Approximate values from a learned model for known or invented materials.

Crystal & Space group & System & Functional & Remark & ε(0/-1) − E$_v$ [eV] \\
\hline
PtSi$_3$I$_2$ & P1 & iodine monovacancy (VI) & ML-r²SCAN with HSE06 band edges & further charges may be stable & 0.84 \\
Au2(SeO3)2(SeO4) & Cmc21 & Ba on Au's site & ML-r²SCAN+rVV10 with HSE06 band edges & further charges may be stable & 1.35 \\
La(SH)3 & P63/m & S vacancy & ML-HSE06 & further charges may be stable & 3.27 \\
AgP$_{15}$ & P$\bar{1}$ & germanium at the phosphorus position (GeP) & ML-HSE06 & further charges may be stable & 0.63 \\
KNa3Ag2As2 & Pm & Ag vacancy & ML-HSE06 & further charges may be stable & 0.47 \\
Cu$_3$SmBa$_2$O$_6$ & P4/mmm, tetragonal & Mg atom occupying a Sm lattice site & ML-HSE06 & further charges may be stable; 4f levels left out & 0.24 \\
chalcopyrite ZnSnSb$_2$ & - & aluminum at the antimony position (AlSb) & ML-r²SCAN+rVV10 with HSE06 band edges & further charges may be stable & 0.06 \\
hibonite (CaAl$_{12}$O$_{19}$) & - & manganese at the aluminum position (MnAl) & ML-r²SCAN with HSE06 band edges & further charges may be stable & 3.64 \\
Sr2In2S5 & P-3m1 & F on S's site & ML-HSE06 & further charges may be stable & 1.53 \\
Ba$_2$Ta$_2$O$_7$ & Cmc2$_1$ & tellurium at the oxygen position (TeO) & ML-HSE06 & further charges may be stable & 3.96 \\
Sn$_2$(SO$_4$)$_3$ & P$\bar{1}$ & nitrogen at the oxygen position (NO) & ML-HSE06 & further charges may be stable & 1.26 \\
ZnWO$_4$ & P2/c & niobium at the tungsten position (NbW) & ML-r²SCAN with HSE06 band edges & further charges may be stable & 0.86 \\
Be$_{10}$O$_7$N$_2$ & R3m & palladium at the beryllium position (PdBe) & ML-HSE06 & further charges may be stable & 3.18 \\
Cs$_2$OTe$_2$ & Cc & tellurium interstitial ($\mathrm{Te_{i}}$) & ML-r²SCAN with HSE06 band edges & further charges may be stable & 1.35 \\
Y$_2$O$_3$ & Ia$\bar{3}$ & fluorine at the oxygen position (FO) & ML-HSE06 & further charges may be stable & 5.54 \\
K3AlSi10As10 & I41/amd & As vacancy & ML-HSE06 & further charges may be stable & 1.09 \\
SrGaAlS$_4$ & P4/nbm & neptunium at the aluminum position (NpAl) & ML-r²SCAN with HSE06 band edges & further charges may be stable & 3.18 \\
Ca$_4$SiP$_4$ & P4$_2$/nmc & aluminum at the calcium position (AlCa) & ML-HSE06 & further charges may be stable & 1.29 \\
Sc$_2$O$_3$ & P$\bar{3}$c1 & oxygen monovacancy (VO) & ML-r²SCAN with HSE06 band edges & further charges may be stable & 5.26 \\
HgCdGe$_2$N$_4$ & I$\bar{4}$ & nitrogen monovacancy (VN) & ML-DD-RSH-CAM & further charges may be stable & 1.84 \\
GeSeS & P2$_1$/c & fluorine at the sulfur position (FS) & ML-r²SCAN+rVV10 with HSE06 band edges & further charges may be stable & 1.43 \\
SrTi$_2$O$_5$ & Pnma & niobium at the titanium position (NbTi) & ML-HSE06 & further charges may be stable & 4.62 \\
Ti$_2$Zn$_2$GaP$_7$N$_{16}$ & Pmn2$_1$ & indium at the gallium position (InGa) & ML-r²SCAN with HSE06 band edges & further charges may be stable & 2.06 \\
Y$_3$Au$_3$Bi$_4$ & I$\bar{4}$3d & lead at the bismuth position (PbBi) & ML-r²SCAN+rVV10 with HSE06 band edges & further charges may be stable & 0.00 \\
Mn$_6$Sc$_2$S$_9$ & P$\bar{3}$1m & sulfur monovacancy (VS) & ML-DD-RSH-CAM & further charges may be stable & 2.57 \\
Li$_8$PbO$_6$ & R$\bar{3}$ & aluminum at the lead position (AlPb) & ML-HSE06 & further charges may be stable & 1.12 \\
Y$_2$(CO$_3$)$_3$ & I2$_1$3 & chlorine at the oxygen position (ClO) & ML-HSE06 & further charges may be stable & 4.56 \\
C$_{18}$H$_{26}$N$_6$O$_{10}$ & P$\bar{1}$ & oxygen monovacancy (VO) & ML-r²SCAN+rVV10 with HSE06 band edges & further charges may be stable & 3.77 \\
BaAg$_8$Ge$_2$Bi$_2$S$_{12}$ & P6$_3$/mmc & nitrogen at the sulfur position (NS) & ML-HSE06 & further charges may be stable & 0.05 \\
ZnRh$_2$O$_4$ spinel & - & fluorine at the oxygen position (FO) & ML-HSE06 & further charges may be stable & 2.65 \\
Ca2Gd2O5 & P-3 & interstitial H & ML-DD-RSH-CAM & further charges may be stable & 4.54 \\
Cs$_2$YReN$_4$ & P2$_1$/m & barium at the cesium position (BaCs) & ML-HSE06 & further charges may be stable & 3.21 \\